Machine-learning estimates, not calculations

Task: estimate the ML-estimated HSE06 result for the first-neighbour pair formed by C at a site normally held by O and W at a site normally held by Zr in monoclinic ZrO2.
Answer: complex binding energy for total charge 0 2.79 eV

Task: estimate the ML-predicted r2SCAN result for Ga_i, q = +1 in rhombohedral LaAlO3.
Answer: migration enthalpy 1.18 eV

Q: What does ML-predicted HSE06 give for one F atom in an interstitial position with the As-on-O substitution as its nearest neighbour in β-Ga2O3?
A: The binding energy (attraction positive) for As_O(+1) + F_i(-1) → As_O–F_i(0) is 1.34 eV.

Q: What does ML-HSE06 give for a Lu_Al substitution next to Sc in place of one Al atom in theta-Al2O3?
A: The binding energy (positive if they attract) (Lu_Al(0) + Sc_Al(0) → Lu_Al–Sc_Al(0)) is 0.03 eV.

Q: What does ML-estimated HSE06 give for Hf in place of one In atom paired with Ta on the In site in In0.5Ga0.5As, with In and Ga in alternate (001) planes (the real alloy is mostly random) (remark: shallow levels aren't counted)?
A: The +3/+2 level, VBM-referenced is 0.09 eV.

Task: estimate the ML-predicted hybrid DFT (HSE06) result for the complex formed by interstitial potassium and interstitial vanadium in alpha-germanium.
Answer: E$_{b}$ (positive means attraction) for K$_{\mathrm{i}}^{•}$ + vanadium$_{\mathrm{i}}^{×}$ -> (K$_{\mathrm{i}}$-vanadium$_{\mathrm{i}}$)$^{•}$ 0.33 eV

Q: What does surrogate hybrid DFT (HSE06) give for interstitial vanadium complexed with a N self-interstitial in wurtzite gallium(III) nitride?
A: The binding energy (positive if they attract) (between neutral defects) is 2.58 eV.

Task: estimate the surrogate HSE06 result for the B_Hf-Ti_Hf pair in monoclinic HfO2 [P21/c].
Answer: reaction energy gain for B_Hf(-2) + Ti_Hf(-1) → B_Hf–Ti_Hf(-3) 0.06 eV

Task: estimate the ML-estimated r2SCAN result for As on interstitial sites carrying total charge +1 in diamond.
Answer: migration barrier 4.11 eV

Task: estimate the estimated r2SCAN result for the +2 state of Ni_B + V_B complex in zinc-blende BAs.
Answer: energy barrier for diffusion (excluding formation) 3.57 eV

Task: estimate the ML-estimated HSE06 result for a nearest-neighbor pair of an O vacancy and an Al_In substitution in InGaZnO4 [P2/m] (an ordered alloy).
Answer: energy lowering upon pairing, Al_In(0) + v_O(+2) → Al_In–v_O(+2) 0.29 eV

Q: What does ML-estimated HSE06 give for a vacancy of Ge next to interstitial K in quartz-type GeO2 (remark: shallow levels aren't counted)?
A: The ε(-1/-3) above the valence band maximum is 3.98 eV.

Q: What does estimated HSE06 give for La on Sn's site next to Mn on Sn's site in rutile SnO2 [P42/mnm]?
A: The complex binding energy for total charge 0 is 0.97 eV.

Task: estimate the estimated HSE06 result for a complex of substitutional boron on the carbon sublattice and tellurium replacing a carbon atom in 4H-SiC (remark: shallow levels aren't counted).
Answer: E(+1/-1) − E_VBM 2.74 eV

Q: What does ML-HSE06 give for Y on the La sublattice adjacent to a single Ni atom replacing La in hexagonal La2O3?
A: The binding energy for E_F pinned at mid-gap is 0.13 eV.

Task: estimate the surrogate HSE06 result for Cr at an interstitial site next to an extra K atom between lattice sites in α-quartz SiO2.
Answer: binding energy for E_F pinned at mid-gap -0.45 eV